Predictions of a model fitted to DFT for real and hypothetical materials

ML-HSE06+SOC run on AlxGa1−xAs (x = 0.3125)/GaP1−xSbx (x = 0.25), strained to InAs0.25P0.75 (001) finished: predicted band gap Eg of GaP0.75Sb0.25 = 0.7 eV
ML-HSE06+SOC run on InxGa1−xN (x = 0.1875)/AlxGa1−xN (x = 0.875), strained to AlN (0001) finished: predicted band gap Eg of Al0.875Ga0.125N = 5.4 eV
ML-HSE06+SOC run on In0.125Al0.875As0.25P0.75/Hg0.1875Zn0.8125Se0.25Te0.75, strained to Ge (110) finished: predicted band gap Eg of Hg0.1875Zn0.8125Se0.25Te0.75 = 1.1 eV
ML-HSE06+SOC run on Si1−xGex (x = 0.875)/Si0.0625Ge0.84375Sn0.09375, strained to GaAs (110) finished: predicted band gap Eg of Si0.0625Ge0.84375Sn0.09375 = 0.45 eV
ML-HSE06+SOC run on InxAl1−xP (x = 0.75)/InxGa1−xAs (x = 0.25), strained to GaAs (110) finished: predicted band gap Eg of In0.25Ga0.75As = 1.0 eV
ML-HSE06+SOC run on Si1−xGex (x = 0.65625)/GaAs1−xPx (x = 0.3125), strained to Si0.5Ge0.5 (001) finished: predicted band gap Eg of GaAs0.6875P0.3125 = 1.6 eV
ML-HSE06+SOC run on ZnS1−xTex (x = 0.0625)/AlP, strained to GaAs (001) finished: predicted band gap Eg of AlP = 1.9 eV
ML-HSE06+SOC run on AlxGa1−xSb (x = 0.1875)/InAs1−xSbx (x = 0.125), strained to InAs (001) finished: predicted band gap Eg of InAs0.875Sb0.125 = 0.14 eV
ML-HSE06+SOC run on GaP/InP on InP(001) finished: predicted band gap Eg of InP = 1.4 eV
ML-HSE06+SOC run on AlP0.9375Sb0.0625/AlAs0.6875P0.3125 on GaAs0.125P0.875(001) finished: predicted band gap Eg of AlAs0.6875P0.3125 = 1.8 eV
ML-HSE06+SOC run on InAs1−xSbx (x = 0.25)/In0.125Al0.875As0.125Sb0.875, strained to In0.7Al0.3As (001) finished: predicted band gap Eg of In0.125Al0.875As0.125Sb0.875 = 1.2 eV
ML-HSE06+SOC run on InxGa1−xAs (x = 0.5625)/AlxGa1−xAs (x = 0.5), strained to GaAs (001) finished: predicted band gap Eg of Al0.5Ga0.5As = 2.0 eV
ML-HSE06+SOC run on ZnxCd1−xSe (x = 0.25)/InAs, strained to InP (110) finished: predicted band gap Eg of InAs = 0.36 eV
ML-HSE06+SOC run on InxGa1−xAs (x = 0.875)/InxAl1−xAs (x = 0.4375), strained to InP (001) finished: predicted band gap Eg of In0.4375Al0.5625As = 1.5 eV
ML-HSE06+SOC run on In0.8125Ga0.1875As0.5625P0.4375/InAs1−xSbx (x = 0.0625), strained to In0.75Al0.25As (001) finished: predicted band gap Eg of InAs0.9375Sb0.0625 = 0.22 eV
ML-HSE06+SOC run on AlxGa1−xSb (x = 0.4375)/In0.0625Al0.9375P0.0625Sb0.9375, strained to GaSb (001) finished: predicted band gap Eg of In0.0625Al0.9375P0.0625Sb0.9375 = 1.4 eV
ML-HSE06+SOC run on AlAs0.5Sb0.5/In0.3125Ga0.6875As0.25Sb0.75 on InP(001) finished: predicted band gap Eg of In0.3125Ga0.6875As0.25Sb0.75 = 0.37 eV
ML-HSE06+SOC run on InxAl1−xAs (x = 0.5)/MgS1−xTex (x = 0.375), strained to GaSb (001) finished: predicted band gap Eg of MgS0.625Te0.375 = 2.7 eV
ML-HSE06+SOC run on In0.5Ga0.5As0.5625P0.4375/Al0.375Ga0.625As0.75Sb0.25, strained to InAs0.0625P0.9375 (001) finished: predicted band gap Eg of Al0.375Ga0.625As0.75Sb0.25 = 1.1 eV
ML-HSE06+SOC run on In0.1875Al0.125Ga0.6875As/InxGa1−xP (x = 0.4375), strained to GaP (001) finished: predicted band gap Eg of In0.4375Ga0.5625P = 1.9 eV
ML-HSE06+SOC run on Al0.3125Ga0.6875As0.5P0.5/In0.4375Ga0.5625As0.4375P0.5625, strained to GaAs (001) finished: predicted band gap Eg of In0.4375Ga0.5625As0.4375P0.5625 = 1.4 eV
ML-HSE06+SOC run on ZnS1−xTex (x = 0.5625)/In0.125Al0.25Ga0.625As, strained to GaAs (001) finished: predicted band gap Eg of In0.125Al0.25Ga0.625As = 1.5 eV
ML-HSE06+SOC run on Al0.25Ga0.75P/In0.625Ga0.375P on GaAs(001) finished: predicted band gap Eg of In0.625Ga0.375P = 1.7 eV
ML-HSE06+SOC run on Al0.3125Ga0.6875As0.75Sb0.25/GaAs0.125P0.875 on GaP(001) finished: predicted band gap Eg of GaAs0.125P0.875 = 2.1 eV
ML-HSE06+SOC run on Si1−xSnx (x = 0.0625)/Ge, strained to Si0.9375Sn0.0625 (110) finished: predicted band gap Eg of Ge = 0.47 eV
ML-HSE06+SOC run on Al0.25Ga0.75As0.9375Sb0.0625/ZnSe, strained to GaAs (110) finished: predicted band gap Eg of ZnSe = 2.3 eV
ML-HSE06+SOC run on In0.5Ga0.5As0.9375P0.0625/AlAs1−xPx (x = 0.1875), strained to GaSb (001) finished: predicted band gap Eg of AlAs0.8125P0.1875 = 0.9 eV
ML-HSE06+SOC run on Al0.125Ga0.875As0.8125P0.1875/In0.75Al0.25P on In0.25Al0.75P(001) finished: predicted band gap Eg of In0.75Al0.25P = 1.9 eV
ML-HSE06+SOC run on GaAs/InAs1−xPx (x = 0.75), strained to GaAs (001) finished: predicted band gap Eg of InAs0.25P0.75 = 1.1 eV
ML-HSE06+SOC run on Si1−xGex (x = 0.15625)/Hg0.1875Zn0.8125S0.5Se0.5, strained to GaAs0.4375P0.5625 (001) finished: predicted band gap Eg of Hg0.1875Zn0.8125S0.5Se0.5 = 1.9 eV
ML-HSE06+SOC run on GaSb/CdxMg1−xSe (x = 0.5), strained to GaSb (001) finished: predicted band gap Eg of Cd0.5Mg0.5Se = 2.3 eV
ML-HSE06+SOC run on Si1−xGex (x = 0.5)/Al0.5Ga0.5As0.75P0.25, strained to GaAs (001) finished: predicted band gap Eg of Al0.5Ga0.5As0.75P0.25 = 1.8 eV